ML estimates for materials that may not exist

## ordered Si₀.₂₅Ge₁.₇₅S₃ (F-43m), (320) surface
ML-r2SCAN+rVV10 results
ionization potential: 5.54 eV

## Ba₀.₅Pb₀.₅ZrO₃/Sr₀.₅Pb₀.₅HfO₃ heterojunction on BaZr₀.₇₅Hf₀.₂₅O₃(001)
an ML model of a dielectric-dependent hybrid with spin–orbit coupling results
remark: this method failed a lab check
hole barrier from the first layer into the second: -0.17 eV

## MgGa₂GeP₄ (P2₁)
ML-hybrid DFT (HSE06) results
electronic permittivity: 8.6

## Sr₄AlAsO₈ (P2₁/c), aluminum vacancy
ML-r2SCAN with HSE06 band edges results
remark: further charges may be stable
transition level above valence band (+1/0): 1.30 eV

## GaSb/In₀.₁₂₅Al₀.₈₇₅As₀.₅Sb₀.₅ heterojunction on InAs(110)
ML-HSE06 with spin–orbit coupling results
remark: this method failed a lab check
hole barrier from the first layer into the second: 0.64 eV

## Mn in Ir at 650 K
ML-DFT (r2SCAN) results
free energy of segregation to grain boundaries: -0.15 eV

## LaRh2 on GaN(0001)
ML-r2SCAN with HSE06 band edges results
remark: this method failed a lab check
electron barrier: 1.01 eV

## V6Cr3Mn (P21/m), (10-2) surface
ML-DFT (r2SCAN) results
surface energy: 2.55 J/m2

## MgHfN₂ (magnesium hafnium nitride) (I4₁/amd), (100) surface, from the bulk band edges
ML-DFT (r2SCAN) results
ionization potential: 4.25 eV

## amorphous Al51Hf35Si14 oxide
ML-r2SCAN+rVV10 results
remark: a learned potential made the glass
Young's modulus: 138 GPa

## amorphous Si70Ge17Mg13 oxide
ML-r2SCAN+rVV10 results
remark: a learned potential made the glass
Young's modulus: 66 GPa

## Ba₃HfNb₄O₁₅ (barium hafnium niobium oxide) (P4bm), (100) surface
ML-r2SCAN+rVV10 results
ionization potential: 5.77 eV

## film of CuBr(111)B [F-43m] on ZrO₂(111) [Fm-3m]
ML-r2SCAN+rVV10 with HSE06 band edges results
valence offset (film less substrate): 2.79 eV

## Cs₂PbS₂ (cesium lead sulfide) (Cmc2₁), calcium atom occupying a lead lattice site
an ML model of the study of a defect (r2SCAN+rVV10, against HSE06's band edges, with one trapped carrier's self-interaction removed) results
remark: further charges may be stable
defect's formation energy in mid-gap, under the growth that favours it: 0.34 eV

## intermetallic Y₄Ga₅Co (P-6m2), (0001) surface
ML-DFT (r2SCAN) results
work function: 3.01 eV

## ScIn4As6N15 (P1), (101) surface
ML-DFT (r2SCAN) results
ionization potential: 5.43 eV

## Sr2Zr3Te2O3 (R-3m)
ML-DFT (r2SCAN) results
bulk modulus: 101 GPa

## Hg0.5Mg0.5Se/In0.5625Al0.4375As on ZnTe(001)
ML-HSE06 with spin–orbit coupling results
remark: this method failed a lab check
hole barrier from the first layer into the second: -0.68 eV

## TlTaS₃ (thallium tantalum sulfide) (Pnma), iron atom occupying a tantalum lattice site
ML-hybrid DFT (HSE06) results
remark: further charges may be stable
transition level above valence band (+1/0): 0.01 eV

## SrAs(10-10) [P-62m] covered by YGa₂(11-20) [P6/mmm]
ML-r2SCAN+rVV10 with HSE06 band edges results
remark: this method failed a lab check
electron barrier: -0.07 eV

## silver ferrite (AgFeO₂) (P6₃/mmc), (10-10) surface, from the bulk band edges
ML-r2SCAN+U results
ionization potential: 5.81 eV

## Tl₃NbO₄ (thallium niobium oxide) (P6₃)
ML-DFT (r2SCAN) results
bulk modulus: 14.4 GPa

## NiInS₂ (nickel indium sulfide) (Cc)
ML-r2SCAN+D4 results
shear modulus: 21.8 GPa

## Ta₂MoSi (tantalum molybdenum silicide) (P4₂/n), (120) surface
ML-DFT (r2SCAN) results
surface energy: 2.79 J/m2

## Cr(SbO4)Cl (P-1)
ML-r2SCAN+U results
predicted band gap: 0.49 eV

## Ba₃MoP₂N₂ (Pbca)
ML-DFT (r2SCAN) results
remark: without LO-TO splitting
highest zone-center phonon: 821 cm-1

## Cs3AuTe (P21/m)
ML-r2SCAN+rVV10 results
electron effective mass: 0.58 m_e

## a-Ta₂O₅–WO₃–P₂O₅ (48.4 mol% Ta₂O₅, 36.1 mol% WO₃, 15.6 mol% P₂O₅)
ML-DFT (r2SCAN) results
remark: a learned potential made the glass
static dielectric constant: 13.6

## Ti₂Ta₃Si₄ (titanium tantalum silicide) (Pnma), (100) surface
ML-DFT (r2SCAN) results
surface energy: 2.41 J/m2

## TlEuMo₂O₈ (thallium europium molybdenum oxide) (P4/nnc), (100) surface, from the bulk band edges
ML-r2SCAN+U results
ionization potential: 7.31 eV

## Ba4AlNbO8 (P21/c), Al on Nb's site, in the growth that favours it most
ML-r2SCAN with HSE06 band edges results
remark: further charges may be stable
formation energy with Fermi level in mid gap: -0.43 eV

## BaTiO₃(11-20) [R3m] covered by Nb(111) [Im-3m]
ML-r2SCAN+rVV10 with HSE06 band edges results
remark: this method failed a lab check
electron barrier: 0.27 eV